| Compound | Theory | Result |
|---|---|---|
| P63/mmc AuSn(0001) on Pnma PtGe(011) | ML-r²SCAN+rVV10 | work function difference (AuSn minus PtGe) -0.4 eV |
| P213 CoSi(100) on R-3m B13C2(01-15) | ML-r²SCAN+rVV10 | work function difference (CoSi minus B13C2) -0.5 eV |
| I4/mmm MoSi2(001) on I4/mcm Ta2Ni(110) | ML-r²SCAN+rVV10 | work function difference (MoSi2 minus Ta2Ni) 0.6 eV |
| Cmcm CrB(010) on P4/mmm MnAl(001), fit 2 | ML-r²SCAN+rVV10 | work function difference (CrB minus MnAl) 0.4 eV |